Learned estimates of DFT results for possibly hypothetical materials:

With ML-DFT (r2SCAN), we obtain for tetragonal Na$_{7}$Mn$_{4}$FeCu$_{7}$F$_{7}$ (I4/mmm, no. 139) a Young's modulus of 79 GPa.